Rough figures, taken from calculations and perturbed at random.

Approximate DFT-HSE06 puts the metastable (-1/-2) level relative to the valence band maximum for a defect pair of Na incorporated on the Sr sublattice and a Sr monovacancy (Na<sub>Sr</sub>–V<sub>Sr</sub>) in tetragonal SrTiO<sub>3</sub> (remark: sensitive to the host's soft mode; the perfect host can distort, which the reference lacks) at about 1.5 eV.
For the binding energy for P<sub>Si</sub><sup>-1</sup> + Ti<sub>Hf</sub><sup>-2</sup> -> (P<sub>Si</sub>-Ti<sub>Hf</sub>)<sup>-3</sup> (energy cost of separating the pair) of P on Si's site next to Ti on Hf's site in HfSiO4 (I41/amd), approximate DFT-r2SCAN yields 0.2 eV.
Approximate PBE0 binding energy for La<sub>Zr</sub><sup>-1</sup> + Ta<sub>Zr</sub><sup>0</sup> -> (La<sub>Zr</sub>-Ta<sub>Zr</sub>)<sup>-1</sup> (energy cost of separating the pair) for a defect pair of La incorporated on the Zr sublattice and Ta incorporated on the Zr sublattice (La<sub>Zr</sub>–Ta<sub>Zr</sub>) in baddeleyite (ZrO<sub>2</sub>): 0.0 eV.
The approximate r2SCAN+rVV10 with HSE06 band edges functional places the VBM of the film relative to the substrate for the 6H SiC(10-10)/Fm-3m PbS(100) heterojunction at -1.32 eV.
Checked the approximate DFT-r2SCAN GB segregation free energy for iron in platinum at 650 K and got about -0.1 eV.
With the approximate DFT-HSE06 functional, the binding energy for Ge<sub>Al</sub><sup>-1</sup> + Mg<sub>Al</sub><sup>-1</sup> -> (Ge<sub>Al</sub>-Mg<sub>Al</sub>)<sup>-2</sup> (energy cost of separating the pair) for Ge on Al's site next to Mg on Al's site in wurtzite AlN (P63mc) works out to -0.23 eV.
The separation work that approximate r2SCAN+rVV10 assigns to a P-1 Mg<sub>2</sub>V<sub>2</sub>O<sub>7</sub>(001)/P2<sub>1</sub>/c ZrO<sub>2</sub>(110) junction is 1.30 J/m2.
Approximate DFT-r2SCAN puts the GB segregation free energy for sulfur in platinum at 850 K at -1.06 eV.
Going by approximate DFT-r2SCAN, the lowest calculated energy vs. the NN pair (charge 0, separation 3.53 Å) for a defect pair of Ca incorporated on the Ga sublattice and F incorporated on the O sublattice (Ca<sub>Ga</sub>–F<sub>O</sub>) in beta-Ga<sub>2</sub>O<sub>3</sub> (#12) should be about 0.66 eV.
In approximate DFT-r2SCAN, the energy of segregation to the interface from within Al<sub>0.25</sub>Ga<sub>0.75</sub>As associated with Mg in place of Al or Ga at the interface of Al0.25Ga0.75As on GaAs(001) (0.78×10¹⁴ per cm²) is 0.00 eV.
Question: For Sr on Hf's site next to Sr on Hf's site in HfZrO4 (Pc, an ordered alloy) (remark: the host may rearrange around Sr_Hf–Sr_Hf(0)), what is the metastable (0/-1) level relative to the valence band maximum in approximate DFT-r2SCAN? Answer: about 0.89 eV.
We report the approximate DFT-r2SCAN GB segregation free energy for boron in gold at 500 K as -0.12 eV.
Approximate DFT-r2SCAN | bismuth occupying the arsenic site at the boundary between the AlAs layer and the underlying GaAs(001) (1.56×10¹⁴ per cm²) | impurity energy difference (AlAs bulk minus GaAs bulk) | 0.24 eV
For a defect pair of a Zr monovacancy and a H interstitial defect (V<sub>Zr</sub>–H<sub>i</sub>) in HfZrO<sub>4</sub> (#7, an ordered alloy), the approximate DFT-HSE06 metastable (-2/-3) level's depth below the conduction band minimum is about 4.28 eV.
When Pb in hcp Co at 850 K is treated with approximate DFT-r2SCAN, the GB segregation free energy is -0.72 eV.
The predicted unrelaxed interfacial separation energy per unit area for largely disordered Zr<sub>3</sub>Ca on top of amorphous Al<sub>2</sub>O<sub>3</sub>, with 4.5 O/nm² at the interface (remark: a learned potential made the glass), using approximate DFT-r2SCAN, is about 3.14 J/m2.
The predicted impurity energy difference (Al<sub>0.25</sub>Ga<sub>0.75</sub>As bulk minus GaAs bulk) for S in place of As at the interface of Al0.25Ga0.75As on GaAs(001) (1.56×10¹⁴ per cm²), using approximate DFT-r2SCAN, is 0.06 eV.
